Machine-learning estimates (not simulated directly):

1. (001)-oriented monoclinic Na₂Ge₂O₅ surface in P2₁/c, from the bulk band edges: ML-hybrid DFT (HSE06) IP 6.28 eV
2. (10-14)-oriented rhombohedral CaHf(ScO₃)₂ surface in R-3, from the bulk band edges: ML-hybrid DFT (HSE06) IP 7.55 eV
3. (10-11)-oriented trigonal YTiSbO₆ surface in P-31c, from the bulk band edges: ML-hybrid DFT (HSE06) IP 8.47 eV
4. (001)-oriented orthorhombic AgNiF₃ surface in Cmcm, from the bulk band edges: ML-r²SCAN+U IP 6.85 eV
5. (001)-oriented orthorhombic InSbS₃ surface in Pnma, from the bulk band edges: ML-r²SCAN+rVV10 IP 6.21 eV
6. (0001)-oriented rhombohedral Ba₆GePbSe₂O₁₅ surface in R-3, from the bulk band edges: ML-DFT (r2SCAN) IP 3.65 eV
7. (20-1)-oriented monoclinic AgSCN surface, from the bulk band edges: ML-hybrid DFT (HSE06) IP 6.42 eV
8. (01-11)-oriented trigonal Sr₂Ti₆O₁₃ surface in P-3, from the bulk band edges: ML-hybrid DFT (HSE06) IP 3.99 eV
9. (010)-oriented Tutton's salt Rb₂Fe(SO₄)₂·6H₂O surface, from the bulk band edges: ML-r²SCAN+U IP 4.69 eV
10. (20-1)-oriented monoclinic K₂BrF₇ surface in C2/c, from the bulk band edges: ML-hybrid DFT (HSE06) IP 8.94 eV
11. Sr2Ag2AsP in P-6m2, (11-22) surface, from the bulk band edges: ML-hybrid DFT (HSE06) IP 3.03 eV
12. MnSnF4 in I41md, (100) surface, from the bulk band edges: ML-DFT (r2SCAN) IP 5.99 eV
13. (101)-oriented tetragonal CaGd₂PdO₅ surface in P4/mbm, from the bulk band edges: ML-DFT (r2SCAN) IP 4.76 eV
14. (201)-oriented orthorhombic Ba₂ZrTe₄ surface in Pbam, from the bulk band edges: ML-r²SCAN+rVV10 IP 4.15 eV
15. (001)-oriented monoclinic In₂FeCrO₆ surface in P2₁/c, from the bulk band edges: ML-r²SCAN+U IP 5.49 eV
16. (100)-oriented monoclinic CsRb₂SbBr₆ surface in P2, from the bulk band edges: ML-hybrid DFT (HSE06) IP 6.12 eV
17. (001)-oriented orthorhombic ZnGaAsS surface in Pmm2, from the bulk band edges: ML-r²SCAN+rVV10 IP 4.91 eV
18. (0001)-oriented trigonal KLiTcF₆ surface in P-31c, from the bulk band edges: ML-r²SCAN+U IP 5.36 eV
19. (0001)-oriented rhombohedral AgScO₂ surface in R-3m, from the bulk band edges: ML-hybrid DFT (HSE06) IP 4.38 eV
20. (100)-oriented orthorhombic Li₅VO₅ surface in Pbcm, from the bulk band edges: ML-DFT (r2SCAN) IP 5.36 eV
21. (010)-oriented orthorhombic Ba₁₅Mg₃W₃Se₂O₂₅ surface in Cmc2₁, from the bulk band edges: ML-DFT (r2SCAN) IP 3.10 eV
22. CsTl3Sn4S6 in R3, (0001) surface, from the bulk band edges: ML-hybrid DFT (HSE06) IP 4.22 eV
23. (100)-oriented orthorhombic TiV₂MoO₁₀ surface in Pmn2₁, from the bulk band edges: ML-r²SCAN+U IP 8.40 eV
24. (151)-oriented orthorhombic Sr₃CaO₄ surface in Cmmm, from the bulk band edges: ML-hybrid DFT (HSE06) IP 4.55 eV